Estimated by a model fitted to DFT

{"formula": "CuAu(101) on a MnP-type NiGe(011) substrate", "xc": "surrogate r2SCAN+rVV10", "remark": "this method has passed no lab check, and failed one on pairs that react", "work of separation [J/m²]": 2.1}
{"formula": "TeO₂(110) grown on YOF(0001)", "xc": "surrogate r2SCAN+rVV10", "work of separation [J/m²]": 0.5}